* SiOsRhSe3 (P1), Si_Rh center, in the growth that favours it most: ML-r2SCAN with HSE06 band edges (remark: further charges may be stable) formation energy (E_F = E_g/2) 1.96 eV
* LiBa2AlSi2 (lithium barium aluminum silicide) (P-4m2), (332)-oriented surface: ML-r²SCAN work function Φ 2.57 eV
* Hf3Sn7O20 (hafnium tin oxide) (P2/m): ML-r2SCAN+U modulus of rigidity 99 GPa
* ε-GaSe (0001) on rhombohedral RbLaS2 (10-14): ML-r2SCAN+rVV10 with HSE06 band edges VBM of the film relative to the substrate -0.08 eV
* ReCl4 (rhenium chloride) (P2/c): ML-HSE ε_inf 4.19
* trigonal NiTe2 (0001)/cubic Lu2O3 (110) Schottky contact: ML-r2SCAN+rVV10 with HSE06 band edges (remark: this method failed a lab check) n-SBH 3.48 eV
* amorphous Se-Te-Sb (27 at.% Te and 23 at.% Sb, balance Se): an ML model of a learned potential mass density ρ_m 5.32 g/cm3
* amorphous silicon aluminum lanthanum oxide (Si0.47Al0.36La0.17O1.735): an ML model of a learned potential mass density ρ_m 3.20 g/cm3